Estimates for ideal, clean interfaces

Within ML-r²SCAN+rVV10, MgBr$_{2}$ (0001) (P$\bar{3}$m1) with a CoGa (111) (Pm$\bar{3}$m) overlayer (remark: this method failed a lab check: work of separation) is found to have an ideal work of separation of 0.69 J/m2.
PtS$_{2}$ (0001) (P$\bar{3}$m1) with a HfS$_{2}$ (0001) (P$\bar{3}$m1) overlayer was studied in ML-r²SCAN+rVV10, where its ideal work of separation equals 0.34 J/m2.
Within ML-r²SCAN+rVV10, TlF (100) (Pbcm) with a Hf (10$\bar{1}$0) (P6$_{3}$/mmc) overlayer (remark: this method failed a lab check: work of separation) is found to have an ideal work of separation of 1.23 J/m2.
Within ML-r²SCAN+rVV10, TiAl$_{3}$ (112) (I4/mmm) with a TiH$_{2}$ (101) (I4/mmm) overlayer is found to have an ideal work of separation of 2.35 J/m2.
Within ML-r²SCAN+rVV10, GaAs (111)A (F$\bar{4}$3m) with a Ta (110) (Im$\bar{3}$m) overlayer (remark: this method failed a lab check: work of separation) is found to have an ideal work of separation of 2.63 J/m2.
Within ML-r²SCAN+rVV10, a film of Ce (111) on SrVO$_{3}$ (110) (remark: this method has passed no lab check, and failed one on pairs that react) is found to have an ideal work of separation of 2.66 J/m2.
Within ML-r²SCAN+rVV10, WS$_{2}$ (0001) (P6$_{3}$/mmc) with a Nb$_{3}$B$_{4}$ (001) (Immm) overlayer (remark: this method failed a lab check: work of separation) is found to have an ideal work of separation of 1.41 J/m2.
R-3c Fe2O3(10-11) on I4/mmm Sr4As2O(001) was studied in ML-r²SCAN+rVV10, where its ideal work of separation equals 1.69 J/m2.